Estimated by a model fitted to DFT

m-hafnium(IV) oxide, interstitial lithium atom paired with an interstitial nitrogen atom
functional: ML-predicted HSE06
remark: shallow levels aren't counted
(0/2-) CTL above the VBM: 3.43 eV

alpha-aluminum(III) oxide, germanium atom occupying an aluminum lattice site paired with an interstitial nitrogen atom
functional: surrogate HSE06
remark: shallow levels aren't counted
(2+/+) CTL above the VBM: 2.32 eV

4H-SiC [P63mc], Be on Si's site next to vanadium (V, which isn't a vacancy) on Si's site
functional: ML-predicted HSE06
remark: shallow levels aren't counted
acceptor ionization energy (0/-): 0.65 eV